Neural-network predictions for possibly hypothetical materials (not simulated directly)

[ML-r2SCAN] intermetallic Ca3Ag4Sn7 [Pmma]: bulk elastic modulus = 55 GPa
[ML-r2SCAN] Cs3NaBr2 [Cmcm]: bulk elastic modulus = 8.7 GPa
[ML-r²SCAN+U] palladium rhodium titanium oxide PdRh2TiO6 [R3]: bulk elastic modulus = 219 GPa
[ML-r2SCAN] Mg6Te16As7 [Fm-3m]: bulk elastic modulus = 37.8 GPa
[ML-r2SCAN] intermetallic Au2PtAl [P4mm]: bulk elastic modulus = 168 GPa
[ML-r2SCAN] V4Al3FePb4Ba4O24 [P-43m]: bulk elastic modulus = 153 GPa
[ML-r2SCAN] intermetallic Ni3ZnIn3 [Ia-3d]: bulk elastic modulus = 119 GPa
[ML-r2SCAN] nickel germanide Ni2Ge3 [Pnma]: bulk elastic modulus = 131 GPa
[ML-r2SCAN] TiZr7N10 [P1]: bulk elastic modulus = 220 GPa
[ML-r2SCAN] NiCoSiP [Pmc2_1]: bulk elastic modulus = 194 GPa
[ML-r2SCAN] Al6MgLa9BTe4S21 [P-1]: bulk elastic modulus = 54 GPa
[ML-r2SCAN] intermetallic NaRhPb2 [Cmcm]: bulk elastic modulus = 51.5 GPa
[ML-r²SCAN+rVV10] CrTiO2F6 [Cm]: bulk elastic modulus = 23.6 GPa
[ML-r2SCAN] Y2K2B2TeO10 [P2_1/c]: bulk elastic modulus = 96 GPa
[ML-r2SCAN] intermetallic Ru19Sn16 [P1]: bulk elastic modulus = 166 GPa
[ML-r2SCAN] intermetallic HfTi2Fe6 [I4_1/amd]: bulk elastic modulus = 147 GPa